Machine-learning estimates for materials that may not exist (not simulated directly).

ML-r²SCAN+rVV10 with HSE06 band edges run on Be(0001)/Sr-terminated SrZrO₃(010) (orthorhombic perovskite type) finished: Schottky barrier to the conduction band = 2.06 eV